Output of a DFT surrogate for known or invented materials

- In0.625Al0.375P/In0.6875Ga0.3125P on GaAs0.5P0.5(001): ML-HSE06+SOC (remark: this method failed a lab check) ΔEv (In₀.₆₂₅Al₀.₃₇₅P relative to In₀.₆₈₇₅Ga₀.₃₁₂₅P) -0.2 eV
- Hf₃Ti₄In₆CuPd₂₄ (space group Cmmm, No. 65), (130) facet: ML-r²SCAN work function φ 4.4 eV